Task: estimate the ML-DFT-HSE06 result for NaCa₁₀Ge₇PtAu₄ (P1).
Answer: estimated electronic band gap 0.00 eV